A fitted model's guesses for known or invented materials (not calculations):

Formula, Symmetry, Theory, Permittivity at 633 nm (ε1)
orthorhombic V₅Te, #65, ML-DFT (r2SCAN), 3.8
Y2HfLi6, C2/m, ML-DFT (r2SCAN), -8.1
tetragonal Ga₂PdNi₂, #127, ML-DFT (r2SCAN), -2.2
hexagonal Al₁₃Au₉Ba₄, #187, ML-DFT (r2SCAN), -6.8
tetragonal Rh₁₀In₃Zn₄Al₂Zr₅, #139, ML-DFT (r2SCAN), 4.6
SnSb, R-3m, ML-DFT (r2SCAN), -14.2
orthorhombic Pt₃Pd₂Sb₂, #31, ML-DFT (r2SCAN), -3.6
Mg3Cu2Zn2P4, P-3m1, ML-DFT (r2SCAN), 19.2
monoclinic Pt₅Pd₅Rh₂, #12, ML-DFT (r2SCAN), -22.3
tetragonal Ir₅V₄Co, #123, ML-DFT (r2SCAN), 6.1
NbTe3, P21/m, ML-r2SCAN+rVV10, 9.7
Sr2Ag2Ga, P-1, ML-DFT (r2SCAN), -9.2
hexagonal Ni₆LaGe₄, #187, ML-DFT (r2SCAN), 0.1
hexagonal Ir₆Ca₂Ba, #191, ML-DFT (r2SCAN), 3.5
orthorhombic CoGa₂Cu₂, #59, ML-DFT (r2SCAN), -4.0
Sr2Ca3Ga5Y5, P-6m2, ML-DFT (r2SCAN), -1.6